Approximate values from a learned model (not simulated directly):

crystal & functional & remark & hole barrier from the first layer into the second [eV] \\
\hline
Ge$_{0.96875}$Si$_{0.03125}$/Ge$_{0.46875}$Si$_{0.53125}$ heterojunction on a (110) Ge substrate & ML-HSE06 + spin-orbit coupling & this method failed a lab check & 0.31 \\